Surrogate-model predictions

[ML-predicted r²SCAN] cubic SiC (carborundum) [F-43m], vacancy-mediated H diffusion on the C sublattice, 3C, singly negative: migration barrier = 3.16 eV